Within ML-r²SCAN+rVV10, P21/c lanthanum tantalate (100) on a Fd-3m silicon(100) substrate, lattice match 2 (remark: this method failed a lab check) is found to have an interfacial work of separation of 1.22 J/m^2. P-3m1 CaMg2Bi2(0001) on an I4/mmm barium orthostannate (001) substrate was studied in ML-r²SCAN+rVV10 (remark: this method failed a lab check), where its interfacial work of separation equals 0.92 J/m^2.